Estimates, from a fitted model

For each compound: ML-estimated enthalpy of formation [eV/atom]; ML-estimated average atomic volume [Å³]; ML-estimated bulk modulus [GPa]
SbIr: -0.33 18.86 170
NaLaZrO4: -3.40 14.55 100
Nd2PtO4: -2.83 14.23 160
CsPF6: -3.00 16.95 12
Sc2Sn2O7: -2.85 11.59 210
CuHgOF: -0.92 14.58 64
Cmcm Rb2LiOF: -2.09 19.21 31
I41md MnRuSe4: -0.55 19.75 90
LaInNi4: -0.38 15.58 120
TmBr3: -2.16 33.7 17
Fm-3m Fe0.893Mg0.057O: -1.56 10.11 160
Ni2O: -0.62 10.00 180
LaO: -3.13 17.13 130
NdYTe3: -1.66 31.8 52
CrMo6Se8: -0.57 20.6 51
FeSiAg2S4: -0.56 20.5 65
Ag2PdF6: -1.32 14.19 36
Ho6As4O19: -2.92 12.94 140
Mg2Si3: -0.05 19.29 66
P21/c Mo3O4: -1.79 11.20 200
Nd0.03La0.97C0.99: -0.42 21.4 72
ZrBr0.02Cl0.98O0.43: -2.28 19.64 55
Al1.62Ga0.38O3: -3.25 9.10 220
Be0.49Zn0.51O: -2.44 9.22 170
MnSc: -0.16 17.72 76
AlFS: -2.37 15.60 67
Ni2Cu: -0.01 11.16 170
Te6Cl4O2: -0.59 27.4 20
SmSbO4: -2.66 13.16 160
SrGeN2: -0.79 14.65 120
Fd-3m Cd0.0097Zn0.9573Ga0.022Cr2Se4: -0.78 20.8 77
Nd5Ga3: -0.56 27.7 52